Machine-learning estimates, not calculations

We ran ML-predicted HSE06 on a nearest-neighbor pair of bismuth replacing a carbon atom and aluminum in place of one silicon atom in 3C-SiC and found that its binding energy (positive if they attract) (Fermi level at the valence band's top) is 1.38 eV.
When the N_O-V_Hf pair in monoclinic HfO2 is calculated with estimated HSE06, the stabilization energy of the pair in N_O(+4) + v_Hf(0) → N_O–v_Hf(+4) is 4.93 eV.